# Approximate values from a learned model for possibly hypothetical materials (not first-principles results)

LaYO3/CaZrO3 on CaSnO3(001)
functional: an ML model of a dielectric-dependent hybrid+SOC
remark: this method failed a lab check
hole barrier from the first layer into the second: 0.5 eV

junction between β-AlInₓGa₁₋ₓO₃ (x = 0.25) and β-AlInₓGa₁₋ₓO₃ (x = 0.5), strained to β-Ga₂O₃ (010)
functional: an ML model of a dielectric-dependent hybrid+SOC
remark: this method failed a lab check
hole barrier from the first layer into the second: 0.0 eV

junction between β-Al₀.₇₅In₀.₅Ga₀.₇₅O₃ and β-(AlₓGa₁₋ₓ)₂O₃ (x = 0.625), strained to β-Ga₂O₃ (2̄01)
functional: an ML model of a dielectric-dependent hybrid+SOC
remark: this method failed a lab check
hole barrier from the first layer into the second: 0.6 eV

junction between β-Al₁.₅In₀.₂₅Ga₀.₂₅O₃ and β-Al₁.₂₅In₀.₂₅Ga₀.₅O₃, strained to β-Ga₂O₃ (001)
functional: an ML model of a dielectric-dependent hybrid+SOC
remark: this method failed a lab check
hole barrier from the first layer into the second: -0.1 eV

LaScO3/LaAl0.75In0.25O3 on Ba0.5Sr0.5Hf0.25Sn0.75O3(001)
functional: an ML model of a dielectric-dependent hybrid+SOC
remark: this method failed a lab check
hole barrier from the first layer into the second: 0.0 eV

LaInO3/PbZr0.5Ti0.5O3 on Y0.5Bi0.5LuO3(001)
functional: an ML model of a dielectric-dependent hybrid+SOC
remark: this method failed a lab check
hole barrier from the first layer into the second: -0.7 eV

junction between strontium stannate and calcium stannate, strained to PbTiO₃ (001)
functional: an ML model of a dielectric-dependent hybrid+SOC
remark: this method failed a lab check
hole barrier from the first layer into the second: 0.0 eV

junction between potassium tantalate and La₀.₅Bi₀.₅In₀.₅Lu₀.₅O₃, strained to BaSnO₃ (001)
functional: an ML model of a dielectric-dependent hybrid+SOC
remark: this method failed a lab check
hole barrier from the first layer into the second: -0.6 eV